ML estimates (not calculations)

Compound; Symmetry; Theory; Plasma frequency ω_p [eV]
EuNiB; R3; ML-r2SCAN+rVV10; 1.68
SrCuPu2N4; Cmcm; ML-r²SCAN; 1.21